Surrogate-model predictions

compound  method  remark  result
NiS(10-11) (R3m)/Tm2O2S(0001) (P-3m1) junction  ML-predicted r2SCAN+rVV10  this method failed a lab check: work of separation  work of interfacial separation 0.79 J m⁻²
Ni(001)/B-ended Mo2B(001) stack  ML-predicted r2SCAN+rVV10  this method has passed no lab check, and failed one on pairs that react  work of separation (WoS) 4.52 J m⁻²
YZn(100) (Pm-3m)/SiO2(100) (I-42d) junction  ML-predicted r2SCAN+rVV10  this method failed a lab check: work of separation  work of interfacial separation 2.89 J m⁻²
Ta2C(0001) (P-3m1)/PdGe(111) (Pnma) junction  ML-predicted r2SCAN+rVV10  -  work of interfacial separation 4.09 J m⁻²
ZnGeO3(0001) (R-3)/MgPdF6(0001) (R-3) junction  ML-predicted r2SCAN+rVV10  -  work of interfacial separation 1.24 J m⁻²
InOF(100) (Fddd)/CuGaSe2(110) (I-42d) junction  ML-predicted r2SCAN+rVV10  -  work of interfacial separation 1.04 J m⁻²
Pm-3m LaPd3(100) on P41212 Ti5Si4(001)  ML-predicted r2SCAN+rVV10  -  work of interfacial separation 4.11 J m⁻²
Zr(0001)/TiB(210) stack  ML-predicted r2SCAN+rVV10  this method has passed no lab check, and failed one on pairs that react  work of separation (WoS) 3.82 J m⁻²
ZrMo2(110) (Fd-3m)/Ti2O3(01-12) (R-3c) junction  ML-predicted r2SCAN+rVV10  -  work of interfacial separation 2.65 J m⁻²
SnSe(100) (Pnma)/CsBr(110) (Pm-3m) junction  ML-predicted r2SCAN+rVV10  -  work of interfacial separation 0.31 J m⁻²
Ti8C5(01-15) (R-3m)/In(110) (I4/mmm) junction  ML-predicted r2SCAN+rVV10  -  work of interfacial separation 2.64 J m⁻²
Fm-3m Co(100) on P312 SrGeTeO6(11-20)  ML-predicted r2SCAN+rVV10  this method failed a lab check: work of separation  work of interfacial separation 2.15 J m⁻²
Nb5Si3(110) (I4/mcm)/MoO2(10-1) (P21/c) junction  ML-predicted r2SCAN+rVV10  -  work of interfacial separation 3.14 J m⁻²
Cu3Au(110) (Pm-3m)/Pt3Si(110) (C2/m) junction  ML-predicted r2SCAN+rVV10  -  work of interfacial separation 3.13 J m⁻²
Co2FeSi(111) (Fm-3m)/AgAuF4(112) (I4/mcm) junction  ML-predicted r2SCAN+rVV10  this method failed a lab check: work of separation  work of interfacial separation 2.95 J m⁻²
RhSi(111) (P213)/Ge(111) (Fd-3m) junction  ML-predicted r2SCAN+rVV10  this method failed a lab check: work of separation  work of interfacial separation 2.77 J m⁻²
Ca(100) (Fm-3m)/YSe(100) (Fm-3m) junction  ML-predicted r2SCAN+rVV10  -  work of interfacial separation 1.03 J m⁻²
P63/mmc Nb2GaC(0001) on R-3 MgPSe3(0001)  ML-predicted r2SCAN+rVV10  this method failed a lab check: work of separation  work of interfacial separation 3.52 J m⁻²
Sr(111) on LaOBr(001) (matlockite structure)  ML-predicted r2SCAN+rVV10  this method failed a lab check: a work of adhesion's change between two substrates  work of separation (WoS) 0.4 J m⁻²
Ca3BiN(100) (Pm-3m)/GeAsSe(001) (Pnna) junction  ML-predicted r2SCAN+rVV10  -  work of interfacial separation 0.86 J m⁻²
Au(111)/diamond-structured C(110) stack  ML-predicted r2SCAN+rVV10  this method failed its lab check  work of separation (WoS) 2.02 J m⁻²
Ba(110)/ZrSi2(001) stack  ML-predicted r2SCAN+rVV10  this method has passed no lab check, and failed one on pairs that react  work of separation (WoS) 1.55 J m⁻²
Ba2PCl(0001) (R-3m)/BaCu2S2(101) (Pnma) junction  ML-predicted r2SCAN+rVV10  -  work of interfacial separation 0.44 J m⁻²
HfTe3(001) (P21/m)/ZnIn2Se4(100) (I-4) junction  ML-predicted r2SCAN+rVV10  this method failed a lab check: work of separation  work of interfacial separation 0.22 J m⁻²